| crystal | symmetry | case | method | result |
|---|---|---|---|---|
| GdHfAl | P-62m | - | ML-r2SCAN | spectral extent of optical hyperbolicity 0.00 eV |
| TlI(001) covered by Sr2In2O5(100) | - | - | ML-r²SCAN+rVV10 | minimum atom–atom distance between film and substrate 2.2 angstrom |
| tetragonal ZrPdSn | P4/nmm | - | ML-r2SCAN | smallest principal plasma frequency 1.9 eV |
| cubic Sr6In2O | Fm-3m | - | ML-r2SCAN | Poisson's ratio 0.28 |
| monoclinic La4N2Te3 | C2/m | - | ML-r²SCAN+rVV10 | m_e* (DOS) 1.2 m₀ |
| Sr4SiSe2 | I-42d | neutral Se vacancy | ML-r2SCAN | vacancy-induced Δμ_tot 0.00 μ_B |
| orthorhombic CoNb2O6 | Pbcn | - | ML-r²SCAN+U | electron effective mass along c 3 m₀ |
| Ba3Li4Ca2Lu3PdAu2 | Cm | - | ML-r2SCAN | mean atomic volume 30 Å^3/atom |
| tetragonal ScAgAu5 | P4/mmm | - | ML-r2SCAN | T_lum (film thickness 10 nm) 33 % |
| monoclinic ScPtPd3 | C2/m | - | ML-r2SCAN | N(E_F) 0.51 per eV per atom |
| monoclinic CsRbSiTe3 | P2 | - | ML-r²SCAN+rVV10 | total magnetic moment per atom 0.00 μ_B/atom |
| GaAs(111)B covered by KO(111), coincidence cell 2 | - | - | ML-r²SCAN+rVV10 | interface dipole -2.9 eV |
| trigonal CsCaNpBr6 | P-31c | - | ML-r²SCAN+rVV10 shifted to the HSE06 gap | Δn(λ → ∞) 0.016 |
| Hf6Cr5AsP3S6 | Pmmn | - | ML-r2SCAN | intensity reflection coefficient at 633 nm 43 % |
| rhombohedral PbNi(BO3)2 | R-3 | - | ML-r2SCAN | m_e* (DOS) 0.7 m₀ |
| trigonal TlBeSbBr6 | P3 | - | ML-r²SCAN+rVV10 shifted to the HSE06 gap | ordinary refractive index at 589 nm 2.2 |